Machine-learning estimates, not calculations

Formula  System  Method  Remark  Result
hafnon (HfSiO4)  As on Si's site next to W on Si's site  ML-HSE06  shallow levels aren't counted  transition level above valence band (+3/+2) 3.16 eV
diamond  one Na atom in an interstitial position paired with Sb on the C sublattice at nearest-neighbour distance  ML-predicted HSE06  -  binding energy for all-neutral constituents 0.85 eV